A fitted model's guesses for possibly hypothetical materials:

| compound | symmetry | functional | mean electron mass [m_e] |
|---|---|---|---|
| TaCs₃Te₄ | I4̄3m | ML-r2SCAN+rVV10 | 0.94 |
| Tl₆K₄S₅ | Fm3̄m | ML-r2SCAN+rVV10 | 0.48 |
| VO₅As | I4mm | ML-r2SCAN+rVV10 | 3.8 |
| C₁₃H₂₂O₂ | P2₁ | ML-r2SCAN+rVV10 | 6.0 |